Ba2Ge3O8 (space group C2/m, monoclinic) by ML-r²SCAN → electron polaron coupling constant α 2.06
RbTlBeBr4 (rubidium thallium beryllium bromide) (space group P21/c, monoclinic) by ML-r2SCAN+rVV10 and r2SCAN → electron polaron coupling constant α 5.5
Bi2CdO4 (bismuth cadmium oxide) (space group P42/mbc, tetragonal) by ML-r²SCAN → electron polaron coupling constant α 2.65
Ca2LaNO8 (space group P-62m) by ML-r²SCAN → electron polaron coupling constant α 7.1
InBr3 (indium bromide) (space group C2/m, monoclinic) by ML-r2SCAN+rVV10 and r2SCAN → electron polaron coupling constant α 1.77
GdGaO3 (gadolinium gallium oxide) (space group P63cm, hexagonal) by ML-r²SCAN → electron polaron coupling constant α 1.54
Na3LaGa2Sb3 (sodium lanthanum gallium antimonide) (space group P2/m, monoclinic) by ML-r²SCAN → electron polaron coupling constant α 0.58
MnScAlS4 (manganese scandium aluminum sulfide) (space group Imma, orthorhombic) by ML-r2SCAN+rVV10 and r2SCAN → electron polaron coupling constant α 0.94
YCuTeS (space group P3m1) by ML-r²SCAN → electron polaron coupling constant α 0.87
VON (space group I212121) by ML-r²SCAN → electron polaron coupling constant α 0.77
KTbSe2 (potassium terbium selenide) (space group R-3m, rhombohedral) by ML-r2SCAN+rVV10 and r2SCAN → electron polaron coupling constant α 1.89
orthorhombic perovskite O3ScY by ML-r²SCAN → electron polaron coupling constant α 4.6
LaGa2N3 (space group Cmc21) by ML-r²SCAN → electron polaron coupling constant α 0.96
F2La6N8PbSn (space group Cmce, orthorhombic) by ML-r²SCAN → electron polaron coupling constant α 1.63
Fe4In2O9 (iron indium oxide) (space group C2/m, monoclinic) by ML-r²SCAN → electron polaron coupling constant α 2.90
CaSn2As2 (calcium tin arsenide) (space group P2/m, monoclinic) by ML-r²SCAN → electron polaron coupling constant α 0.321
K12Rb8Zn5Sb10 (space group P1) by ML-r2SCAN+rVV10 and r2SCAN → electron polaron coupling constant α 1.42
BiClO (space group P1, triclinic) by ML-r2SCAN+rVV10 and r2SCAN → electron polaron coupling constant α 2.35
Ba4Ta2Ga12TeO27 (space group I-4) by ML-r²SCAN → electron polaron coupling constant α 4.1
GaHfO6Sb (space group P42nm, tetragonal) by ML-r²SCAN → electron polaron coupling constant α 1.54
BaO14P4Rh2 (space group P-1, triclinic) by ML-r²SCAN → electron polaron coupling constant α 4.4
B2SSe3Zn (space group P1, triclinic) by ML-r²SCAN → electron polaron coupling constant α 0.45
Ge2O40SnTe7Zr7 (space group P21/m, monoclinic) by ML-r²SCAN → electron polaron coupling constant α 2.21
BFeO2S (space group P4mm, tetragonal) by ML-r²SCAN → electron polaron coupling constant α 2.26
Cr2KO8Pr (space group P-1, triclinic) by ML-r²SCAN → electron polaron coupling constant α 9.4
AgInSeS (space group Cc) by ML-r²SCAN → electron polaron coupling constant α 0.283
CaNO2Ta (space group Pmc21, orthorhombic) by ML-r²SCAN → electron polaron coupling constant α 1.89
HfP2Se6 (space group Fdd2, orthorhombic) by ML-r2SCAN+rVV10 and r2SCAN → electron polaron coupling constant α 1.23
Cd4MgS5 (cadmium magnesium sulfide) (space group P213, cubic) by ML-r²SCAN → electron polaron coupling constant α 0.68
BeKLiSSiTe3 (space group I4/m, tetragonal) by ML-r2SCAN+rVV10 and r2SCAN → electron polaron coupling constant α 1.15
Ba2OSe (space group R-3m, rhombohedral) by ML-r2SCAN+rVV10 and r2SCAN → electron polaron coupling constant α 2.52
Ba2CdIn2P4 (space group C2/m) by ML-r2SCAN+rVV10 and r2SCAN → electron polaron coupling constant α 0.78